## Sr2MgPd4Si3 in I-4
ML-r2SCAN meta-GGA results
reflectance R(λ_dip): 33.9 %

## cubic PdRh2S4 (palladium rhodium sulfide) in #227
ML-r2SCAN meta-GGA results
reflectance R(λ_dip): 39.8 %